This document contains no calculations or measurements, only machine-learned estimates of what each named method would give. Some random noise has been added.

The ML-HSE06 hybrid DFT prediction for the complex binding energy (isolated defects minus complex) for neutral defects of Co on Ce's site next to Se on O's site in ceria (CeO2) (Fm-3m) is 2.7 eV.
Question: For P on Ge's site next to interstitial Cr in alpha-quartz GeO2 (P3121), what is the pair binding energy for neutral defects (positive means attraction) in ML-HSE06 hybrid DFT? Answer: 0.4 eV.
With ML-HSE06 hybrid DFT, the binding energy (positive if they attract) (between neutral defects) for the Sb–Ca complex (Sb_P–Ca_In) in zinc-blende InP (F4̄3m) is about 0.2 eV.
We consider Sc_{Ca}-C_{F} in CaF2 (Fm-3m), for which the ML-HSE06 hybrid DFT binding energy (positive means attraction) for neutral defects is 4.4 eV.
The table lists the ML-HSE06 hybrid DFT binding energy (positive if they attract) (between neutral defects) for Fe on Si's site next to Se on N's site in beta-Si3N4 (P63/m) as 6.0 eV.
In the ML-HSE06 hybrid DFT description of a nearest-neighbor Agᵢ–Sr_Zn pair in cubic zinc sulfide, the association energy (positive if bound) for neutral defects is 1.0 eV.
The ML-HSE06 hybrid DFT prediction for the complex binding energy for neutral defects (positive if bound) of the Tiᵢ–Sr_Al center in theta-Al₂O₃ is 6.63 eV.
Checked the ML-HSE06 hybrid DFT E$_b$ for neutral defects (positive means attraction) for the Cu$_{\mathrm{Ca}}$-Sr$_{\mathrm{Ca}}$ complex in CaF$_2$ (calcium fluoride) (Fm-3m) and got 1.0 eV.
With the ML-HSE06 hybrid DFT functional, the binding energy E_b for neutral defects (energy released on pairing) for Cr replacing Ge paired with the Zr interstitial in tetragonal GeO2 works out to about 3.3 eV.
The table lists the ML-HSE06 hybrid DFT pairing energy for neutral defects (energy cost of separating the pair) for a vacancy of Si next to interstitial Au in 4H-SiC (P63mc) as about 8.2 eV.
Turning to the Br-Cu pair (Br_O–Cu_Be) in wurtzite BeO (P63mc, No. 186), the ML-HSE06 hybrid DFT binding energy (neutral defects, positive means attraction) amounts to 6.5 eV.
Going by ML-HSE06 hybrid DFT, the binding energy (positive if they attract) (between neutral defects) for Ga on B's site next to interstitial F in h-BN (P63/mmc) should be about 1.83 eV.
